NaSrSi2NH6F22 (P1) / ML-r2SCAN / shear elastic modulus: 7 GPa
W21O23 (P1) / ML-r2SCAN+U+rVV10 / shear elastic modulus: 83 GPa